Estimates, from a fitted model

# ML-estimated band gap [eV]; ML-estimated atomic volume [Å³]; ML-estimated Debye temperature [K]
K4Zr3S15, 2.4, 24.5, 258
Ag3OBr0.24F0.76, 1.5, 16.35, 157
Cs2LiPO4, 6.5, 17.49, 249
NdAgTe2, 1.2, 29.6, 185
strontium bromide iodide (SrIBr), 5.5, 35.2, 156
potassium metathiosilicate (K2SiS3), 3.7, 27.0, 230
MgEu2Si2S6O, 2.5, 22.1, 297
Ba2SiP4S10, 3.1, 24.3, 233
CdKGeO3F, 4.5, 15.61, 310
Cu0.96Hg0.04N3, 3.6, 13.40, 228
Cr0.1In0.9CuGeSe4 (I-4), 1.4, 24.7, 216
Ta2S3O14 (Pna21), 4.4, 13.33, 369
GaYbTl2Se4, 1.3, 27.1, 153
Nb2P2PbO11, 3.2, 13.64, 410
Zr0.981Hf0.019S1.84Se0.16, 1.6, 22.9, 270
AlKS2, 4.5, 25.1, 262
LiTaMoO6, 3.2, 11.44, 443
SrHgSe2, 1.6, 28.4, 175
EuMn2N2, 0.75, 13.42, 389
WMo2O6, 0.8, 10.98, 518
Ag0.95Sb0.05Ga3Te5, 1.1, 30.2, 190
ZrHo2S5, 1.5, 19.83, 316
CaGeN2, 3.7, 13.22, 515
Si0.75Ge0.25Te2, 0.8, 32.0, 162